Estimates for ideal, clean interfaces

| Crystal | Method | Remark | Interfacial work of separation [J/m2] |
|---|---|---|---|
| film of CuAu(101) on Ta-terminated Ta2AlC(0001) (211 MAX type) | ML-r2SCAN+rVV10 | this method has passed no lab check, and failed one on pairs that react | 3.93 |
| Pm-3m TbHg(110) on Pnma Ba3GeO(010) | ML-r2SCAN+rVV10 | this method failed a lab check: work of separation | 1.15 |
| I4/mmm In(101) on P-6m2 NbN(10-12) | ML-r2SCAN+rVV10 | - | 2.6 |
| film of CoAl(110) on Ta2C(01−12) (anti-CdI2 type) | ML-r2SCAN+rVV10 | this method has passed no lab check, and failed one on pairs that react | 3.57 |
| Pm-3m BaNbO3(100) on Immm K2PtS2(001) | ML-r2SCAN+rVV10 | this method failed a lab check: work of separation | 0.46 |
| orthorhombic BaZnOS(010)/tetragonal AgLaOS(001) stack | ML-r2SCAN+rVV10 | - | 0.59 |
| hexagonal MgB2(0001)/α-Al(111) stack | ML-r2SCAN+rVV10 | - | 3.36 |
| tetragonal YSi2(001)/cubic ZrMo2(111) stack | ML-r2SCAN+rVV10 | - | 4.29 |
| film of Pb(001) on In2O3(0001) (corundum structure) | ML-r2SCAN+rVV10 | this method failed a lab check: a work of adhesion's change between two substrates | 1.01 |
| face-centered cubic Rh(110)/trigonal Cs2PtC2(10-10) stack | ML-r2SCAN+rVV10 | this method failed a lab check: work of separation | 0.8 |
| tetragonal CuInS2(110)/tetragonal Sr2TiO4(001) stack | ML-r2SCAN+rVV10 | - | 0.82 |
| α-W(110)/rhombohedral MoS2(0001) stack | ML-r2SCAN+rVV10 | this method failed a lab check: work of separation | 1.47 |
| B2 TbZn(110)/cubic TlBr(110) stack | ML-r2SCAN+rVV10 | this method failed a lab check: work of separation | 1.24 |
| cubic Cu3Au(100)/tetragonal Mo2N(001) stack | ML-r2SCAN+rVV10 | - | 3.1 |
| cubic BaSnO3(110)/orthorhombic Sr2PdO3(001) stack | ML-r2SCAN+rVV10 | - | 0.92 |
| orthorhombic TlAgTe(100)/rhombohedral MgPdF6(01-12) stack | ML-r2SCAN+rVV10 | - | 0.81 |
| cubic TiC(100)/orthorhombic ScAlO3(001) stack | ML-r2SCAN+rVV10 | this method failed a lab check: work of separation | 0.95 |
| orthorhombic Cr3C2(001)/cubic PbTiO3(100) stack | ML-r2SCAN+rVV10 | this method failed a lab check: work of separation | 3.22 |
| orthorhombic CaTi2O4(010)/H-phase Ti2AlN(0001) stack | ML-r2SCAN+rVV10 | - | 4.28 |
| rhombohedral LiPb(11-20)/cubic Laves phase ScNi2(111) stack | ML-r2SCAN+rVV10 | - | 2.17 |
| cubic Laves phase YPt2(111)/cubic V3Si(100) stack | ML-r2SCAN+rVV10 | - | 4.04 |
| rhombohedral CuAlO2(01-12)/orthorhombic FeSe2(010) stack | ML-r2SCAN+rVV10 | - | 0.5 |
| C2/m CuAl(10-1) on P4/mmm CuAu(101) | ML-r2SCAN+rVV10 | - | 2.77 |
| monoclinic Ga4GeO8(20-1)/NaCl-type KH(100) stack | ML-r2SCAN+rVV10 | - | 0.55 |
| cubic Bi2Sn2O7(110)/cubic InAs(110) stack | ML-r2SCAN+rVV10 | - | 0.6 |
| P213 CoSi(110) on I41/amd LuPO4(100) | ML-r2SCAN+rVV10 | this method failed a lab check: work of separation | 0.71 |
| tetragonal CuAl2(110)/Fe2P-type Pd2Si(10-10) stack | ML-r2SCAN+rVV10 | - | 2.93 |
| orthorhombic Ir3Si4(100)/cubic Co2MnGa(100) stack | ML-r2SCAN+rVV10 | - | 4.44 |
| orthorhombic TiGe2(010)/tetragonal NbAs(001) stack | ML-r2SCAN+rVV10 | - | 3.6 |
| perovskite Ti3AlN(110)/hexagonal PtSn(10-11) stack | ML-r2SCAN+rVV10 | - | 4.41 |
| C2/m TaAs2(20-1) on P41212 Ti5Si4(101) | ML-r2SCAN+rVV10 | - | 2.71 |
| tetragonal MgSiAs2(110)/cubic CaO(100) stack | ML-r2SCAN+rVV10 | - | 0.54 |